Machine-learning estimates, not calculations

Within surrogate r²SCAN+rVV10, a film of Ba3SnO(110) on Ti2AlC(0001) is found to have an interface separation energy of 1.46 J m⁻².